Values estimated by a neural network for real and hypothetical materials

We ran ML-DFT (r2SCAN) on SrIrSn3 [#107] and found that its Poisson's ratio is 0.33.